Every entry in this file is a machine-learned estimate of what the listed functional would return, not a calculated or measured result. Some random noise has been added.

With exchange and correlation described by ML-estimated r2SCAN+rVV10, the relaxed separation work for Sn(100) in contact with WB(110) (α-MoB structure) across an interface containing H at an areal density of 8.9 nm^-2 (remark: this method has passed no lab check, and failed one on pairs that react) is 0.9 J/m².
Within ML-estimated HSE06, the interstitial-to-cluster binding energy for the W_i defect bound to a dopant-vacancy complex of composition In4V in Ge (remark: all defects neutral) comes to 2.0 eV.
The predicted relaxed film-substrate work of separation for an interface holding C at a dose of 1.2e15 cm^-2 between W(110) and Pd2Si(10-11) (Fe2P structure) (remark: not checked against measurements), using ML-estimated r2SCAN, is about 1.8 J/m².
We consider an interstitial Ni atom in the interfacial region of amorphous SrO/SiGe(001) (remark: an idealized interface; a learned potential made the glass), for which the ML-estimated r2SCAN segregation energy per dopant atom is about -0.46 eV.
According to ML-estimated HSE06, the binding energy (cost of moving the two defects far apart, all species neutral) for the nearest-neighbour pair of P on the Ge sublattice and substitutional La on the Ge site in Ge equals about 1.9 eV.
For Br on a host lattice site immediately neighbouring a single vanadium interstitial in Ge (Fd-3m), the neutral complex binding energy expected from ML-estimated HSE06 is 2.62 eV.
The ML-estimated HSE06 result for the stepwise interstitial binding energy of interstitial O held at the vacancy-centred Mg2V cluster in silicon (remark: all defects neutral) is 2.3 eV.
This section concerns the As_Si substitutional defect sitting between the ZrSi film and the Si(110) surface (remark: an idealized interface), whose segregation energy (dopant energy at the best interface site minus that inside the semiconductor) in ML-estimated r2SCAN is -0.4 eV.
For the defect-pair binding energy (all species neutral, positive for attraction) for an interstitial Ni atom paired with the Hf_i defect at nearest-neighbour distance in bixbyite Sc2O3, the ML-estimated HSE06 value is 0.8 eV.
Note that the ML-estimated r2SCAN minimum segregation energy (interface minus semiconductor interior, at the most favourable site) for the amorphous Al2Si2O7/Ge(001) heterointerface hosting Sn on the Ge sublattice (remark: an idealized interface; a learned potential made the glass) is about -0.3 eV.
Within the ML-estimated r2SCAN approximation, the relaxed separation energy per unit area for the Rh(111)-on-α-silicon nitride-type Si3N4(0001) interface carrying 7.7 Mg atoms per square nanometre (remark: not checked against measurements) takes the value about 1.8 J/m2.
The ML-estimated r2SCAN result for the relaxed adhesion energy (work per area to split the interface, minimized over which surface keeps the impurity) of an interface holding a sheet density of 1.4e15 Cr atoms per cm² between Pt(001) and orthorhombic perovskite-type NaTaO3(120) (remark: not checked against measurements) is 1.64 J/m2.
We consider the interface between Pt(001) and O-ended PdCoO2(0001) (delafossite structure) containing 10.9 atoms of F per square nanometre (remark: this method has passed no lab check, and failed one on pairs that react), for which the ML-estimated r2SCAN+rVV10 work of separation after relaxation is about 0.4 J/m².
The ML-estimated r2SCAN functional places the best-site segregation energy (interface minus semiconductor interior) for the W_i defect located at the Si(001)/Rh2Ge (Co2Si type) boundary (remark: an idealized interface) at -2.58 eV.
Note on the nearest-neighbour pair of substitutional Sc on the B site and S occupying one N site in BN (P63/mmc): binding energy (drop in energy from two distant neutral defects to one neutral pair) with ML-estimated HSE06 is 2.33 eV.
The value we adopt for the ML-estimated HSE06 pair stabilization energy (energy saved by combining two neutral defects into a neutral complex) of a defect pair in CaF2 (Fm-3m) with Cu at an interstitial site next to an extra Zr atom between lattice sites is -0.17 eV.
Checked the ML-estimated r2SCAN interface segregation energy for a substitutional As atom where ZrGe2 (C49) meets Si(001) (remark: an idealized interface) and got -0.7 eV.
